Machine-learning estimates, not calculations

ML-predicted r²SCAN+rVV10 predicts that ScAl3(110) (Pm-3m) on a Li2AgSb(110) (F-43m) substrate (remark: this method failed a lab check: work of separation) has an interfacial work of separation of 1.48 J/m².
ML-predicted r²SCAN+rVV10 predicts that In(101) (I4/mmm) on an Y5Si3(0001) (P63/mcm) substrate has an interfacial work of separation of 2.26 J/m².
ML-predicted r²SCAN+rVV10 gives ScPd3(111) (Pm-3m) on a Bi2Te2Se(0001) (R-3m) substrate (remark: this method failed a lab check: work of separation) an interfacial work of separation of 1.34 J/m².
ML-predicted r²SCAN+rVV10 predicts that SrRuO3(100) (Pnma) on a GaAs(110) (F-43m) substrate (remark: this method failed a lab check: work of separation) has an interfacial work of separation of 1.59 J/m².
ML-predicted r²SCAN+rVV10 predicts that P-3m1 ZrTe2(0001) on Pnnm OsSb2(101) (remark: this method failed a lab check: work of separation) has an interfacial work of separation of 0.8 J/m².
ML-predicted r²SCAN+rVV10 gives Pm-3m ScPt3(111) on Pmc21 InGaN2(010) [wurtzite (10-10)] (remark: this method failed a lab check: work of separation) an interfacial work of separation of 2.58 J/m².
ML-predicted r²SCAN+rVV10 gives Al(111) bonded to Si-terminated CoSi(111) (remark: this method has passed no lab check, and failed one on pairs that react) an interfacial work of separation of 3.08 J/m².
ML-predicted r²SCAN+rVV10 gives BaS3(001) (P-421m) on an InSb(100) (F-43m) substrate an interfacial work of separation of 0.57 J/m².
ML-predicted r²SCAN+rVV10 gives IrGe(011) (Pnma) on a Cr2AlC(0001) (P63/mmc) substrate an interfacial work of separation of 4.01 J/m².
ML-predicted r²SCAN+rVV10 predicts that Ag(100) (Fm-3m) on a TlInSe2(211) (I4/mcm) substrate (remark: this method failed a lab check: work of separation) has an interfacial work of separation of 0.94 J/m².
ML-predicted r²SCAN+rVV10 predicts that RbLuO2(0001) (R-3m) on a PdSe2(001) (Pbca) substrate has an interfacial work of separation of 0.42 J/m².
ML-predicted r²SCAN+rVV10 gives HoRh(100) (Pm-3m) on a BaMg2Bi2(10-11) (P-3m1) substrate (remark: this method failed a lab check: work of separation) an interfacial work of separation of 1.93 J/m².